* MoCoWB glass (atomic ratio Mo:Co:W:B = 50:8:4:38): ML-r2SCAN meta-GGA (remark: a learned potential made the glass) ΔE_f -0.06 eV atom⁻¹
* triclinic Co4MgSb2Zn (P1): ML-r2SCAN meta-GGA room-temperature resistivity 54 μΩ-cm
* monoclinic SiTe2(201) slab (C2/m), from the bulk band edges: ML-HSE06 hybrid DFT E_vac − E_VBM 5.43 eV
* CrCd2Se4 (Pbam): ML-r2SCAN meta-GGA shear modulus 16.1 GPa
* Tl2HgGeTe4 (I-42m): ML-HSE06 hybrid DFT enthalpy of formation -0.25 eV atom⁻¹
* Zr-terminated SrZrO3 (101) (orthorhombic perovskite structure)/Cd (0001) interface: ML-r2SCAN+rVV10 (remark: this method failed a lab check) work of separation 0.69 J/m2
* InAs/In0.4375Al0.5625As0.5625P0.4375 on GaSb(001): ML-HSE06 + spin-orbit coupling (remark: this method failed a lab check) valence band offset E_v(InAs) − E_v(In0.4375Al0.5625As0.5625P0.4375) 0.17 eV
* monoclinic Bi2InO6Y (P21/c): ML-r2SCANh enthalpy of formation -2.02 eV atom⁻¹
* amorphous GeSbSe (atomic ratio Ge:Sb:Se = 20:51:29): ML-r2SCAN+rVV10 (remark: a learned potential made the glass) Young's modulus of elasticity 30.8 GPa
* Y3Sr electrode on a-Al2O3: ML-r2SCAN meta-GGA (remark: a learned potential made the glass; this method failed a lab check) effective work function of the metal on the dielectric 3.29 eV
* rhombohedral Sc3Ti2Zn7 (R-3m): ML-r2SCAN meta-GGA shear modulus 58 GPa
* amorphous In11Se83Te6: ML-r2SCAN+rVV10 (remark: a learned potential made the glass) ρ 4.71 g cm⁻³
* tetragonal O8SiZr3 (I-42m), Cu on the Zr site, Δμ at the growth limit of lowest defect ΔH_f: ML-r2SCAN with HSE06 band edges (remark: further charges may be stable) formation energy with the Fermi level at midgap 0.82 eV
* NiPt4S5 (P42/mmc): ML-r2SCAN meta-GGA optical permittivity ε_opt 12.9
* rhombohedral CuAlO2 (01-12)/cubic Lu2O3 (100) heterojunction: ML-r2SCAN+rVV10 with HSE06 band edges valence band offset E_v(CuAlO2) − E_v(Lu2O3) 1.28 eV
* MoNi4/SiGe (100) Schottky contact: ML-r2SCAN with HSE06 band edges (remark: this method failed a lab check) φ_Bn 0.70 eV
* amorphous GeAsTe (atomic ratio Ge:As:Te = 15:13:72): ML-r2SCAN meta-GGA (remark: a learned potential made the glass) static dielectric constant 26.8
* KNbO3/SrZrO3 on NaTaO3(001): an ML model of a dielectric-dependent hybrid + spin-orbit coupling (remark: this method failed a lab check) valence band offset E_v(KNbO3) − E_v(SrZrO3) 0.27 eV
* tetragonal Ba6Hf5Se16(001) slab (I4/mmm), from the bulk band edges: ML-HSE06 hybrid DFT E_vac − E_VBM 4.47 eV
* amorphous Pr0.7Zr0.3O1.65 on 4H-SiC: ML-r2SCAN with hybrid band edges (remark: a learned potential made the glass; this method failed a lab check; 4f levels left out) conduction-band offset ΔE_c (barrier for electrons) 0.13 eV
* cubic CaS (100) on rhombohedral Ba3Nb2O8 (01-15): ML-r2SCAN+rVV10 (remark: this method failed a lab check) work of separation 0.80 J/m2
* cubic BaO (100)/orthorhombic PbZrO3 (100) heterojunction: ML-r2SCAN+rVV10 with HSE06 band edges valence band offset E_v(BaO) − E_v(PbZrO3) 0.25 eV
* monoclinic CuMgN5Si3 (Cc): ML-r2SCAN+rVV10 predicted band gap 2.14 eV
* SrLiB8AsO15 (P63): ML-r2SCAN meta-GGA conduction-band effective mass 7.2 m₀
* cubic Mn (Im-3m), dilute Te impurity: ML-r2SCAN meta-GGA heat of solution ΔH_sol from the pure element 0.58 eV
* rhombohedral FeSe5Zn4(10-17) slab (R3m): ML-r2SCAN meta-GGA surface formation energy 0.52 J/m2
* R-3m Sb2Te3(0001) on Fm-3m ThO2(111), fit 2: ML-r2SCAN+rVV10 (remark: this method failed a lab check) work of separation 0.34 J/m2
* Rb3MgTiBr9 (P6322): ML-r2SCAN meta-GGA enthalpy of formation -1.73 eV atom⁻¹
* orthorhombic Cs2NbNiSe4(111) slab (Fddd): ML-r2SCAN meta-GGA E_vac − E_VBM 3.62 eV
* orthorhombic SeSi6 (Pmma): ML-HSE06 hybrid DFT predicted band gap 0.63 eV
* orthorhombic AlMgPt3 (Immm), neutral Al vacancy, under aluminum-rich conditions: ML-r2SCAN meta-GGA formation enthalpy 3.00 eV
* La6Ge3S14 (P3), (0001) surface, from the bulk band edges: ML-HSE06 hybrid DFT E_vac − E_VBM 5.15 eV